Properties predicted by machine learning for real and hypothetical materials:

With ML-r²SCAN+rVV10, we obtain for orthorhombic NaInSn2 (space group P212121) (temperature: 300) a Tr(κL)/3 of the isotopically pure material at room temperature (BTE, r2SCAN functional) of 0.9 W m-1 K-1.

With ML-r2SCAN, we obtain for a neutral vacancy on the O sublattice (VO) in orthorhombic Y15Nb4As6O5 (space group Cmmm) (O-rich) an E_f of 6.4 eV.

With ML-r²SCAN+rVV10, we obtain for a-Zr65H35 (at.%, ρ = 1.916 g/cm³) (remark: a learned potential made the glass) an E of 82 GPa.

With ML-r2SCAN, we obtain for a (11-20) slab of hexagonal ErCaSn (space group P63mc) a vacuum work function of 3.2 eV.